All values below are estimates from a machine-learned model of what the named method would give, not calculations or measurements. Some random noise has been added.

ML-estimated r2SCAN | the Zn-on-Si substitution at the boundary between Si (110) and a film of LaGa₂ (remark: an idealized interface) | solute segregation energy (energy with the dopant at its preferred interface site less that with it in the semiconductor) | -1.6 eV
Our ML-estimated HSE06 estimate of the binding energy (energy cost of separating the pair) for neutral defects for a complex of a Ge-for-Zn substitution and the Fe interstitial in zinc-blende ZnSe (F-43m) is about 1.2 eV.
Our ML-estimated HSE06 estimate of the interstitial-to-cluster binding energy for diamond cubic elemental silicon (Fd-3m) containing interstitial Ta attached to the B3V cluster (remark: all defects neutral) is 4.55 eV.
According to ML-estimated r2SCAN, the interfacial segregation energy (energy at the preferred interface site, taking the semiconductor interior as zero) for substitutional Al at the interface of YZn on Si (001) (remark: an idealized interface) equals about -1.58 eV.
Within the ML-estimated r2SCAN+rVV10 approximation, the interfacial work of separation (both surfaces relaxed, impurity retained by the one that binds it more strongly) for ZrO₂ (111) (baddeleyite type) covered first with C at 0.31 monolayer coverage and then with In (101) (remark: this method failed a lab check: a work of adhesion's change between two substrates) takes the value 0.67 J/m^2.
Our ML-estimated r2SCAN estimate of the segregation energy (best interface site versus semiconductor bulk, negative values favour pile-up) for interstitial B at the plane of contact between YGa₆ and Si (001) (remark: an idealized interface) is -3.69 eV.
For As_O–Au_Al in rhombohedral lanthanum aluminium oxide, we find the ML-estimated HSE06 binding energy Eb for neutral pair from neutral constituents (isolated defects minus complex) to be 1.8 eV.
Within the ML-estimated r2SCAN+rVV10 approximation, the work of adhesion (energy per area to part the interface into relaxed surfaces, leaving the impurity where the energy is lower) for rock salt-structured MgO (001) coated with Y (0001), with a sheet density of 5.1e14 F atoms per cm² at the boundary (remark: this method failed a lab check: a work of adhesion's change between two substrates) takes the value 0.8 J/m^2.
ML-estimated HSE06 puts the pairing energy (isolated defects minus complex) for neutral defects for In on Si's site next to interstitial Zn in diamond cubic Si (Fd-3m) at about 1.45 eV.
Within ML-estimated HSE06, the pair binding energy (neutral charge states, negative if unbound) for the first-neighbour pair formed by substitutional Sc on the Mo site and an extra Ag atom on the monolayer in monolayer MoSe₂ comes to 1.76 eV.
ML-estimated HSE06 | a vacancy decorated with two Bi on adjacent substitutional sites in diamond cubic Si (Fd-3m) with the F_i defect attached (remark: all defects neutral) | stepwise interstitial binding energy | 2.6 eV
The ML-estimated r2SCAN number for the interfacial segregation energy (energy at the preferred interface site, taking the semiconductor interior as zero) of the C interstitial at the Y₂In/Si (111) interface (remark: an idealized interface) is -3.4 eV.
What does ML-estimated HSE06 give for the pair binding energy (neutral defects, isolated defects minus complex) of a vacancy of In next to Re on In's site in zinc-blende InP (F-43m)? 0.45 eV.
What does ML-estimated HSE06 give for the binding energy of the complex for neutral defects (positive means attraction) of H on C's site next to Sn on Si's site in 3C-SiC (F-43m)? 1.53 eV.
With the ML-estimated HSE06 functional, the total binding energy for a vacant site bordered by three B and one Se in substitutional positions in diamond cubic Si (remark: all defects neutral) works out to 5.2 eV.
Estimated dopant segregation energy (best interface site relative to the semiconductor interior, negative if the interface is preferred) for interstitial Cr sitting between the a-Hf₀.₅Zr₀.₅O₁.₄₅N₀.₃₆ film and the Si (001) surface (remark: an idealized interface; a learned potential made the glass) (ML-estimated r2SCAN): -0.7 eV.
In the case of the Zr-Ag pair (Zr_Si–Ag_Si) in diamond cubic Si, the binding energy (positive if they attract) (between neutral defects) from ML-estimated HSE06 is 1.4 eV.
